These calculated values have been blurred a little, so none is exact

Crystal & System & Theory & Result \\
\hline
β-Ga2O3 & Fe occupying one Ga site directly beside N substituting for O & approximate HSE06 & binding energy for Fe_Ga(0) + N_O(+1) → Fe_Ga–N_O(+1) 0.23 eV \\
α-quartz SiO2 & Al_Si-K_i pair & approximate HSE06 & energy gain upon Al_Si(0) + K_i(+1) → Al_Si–K_i(+1) 0.91 eV \\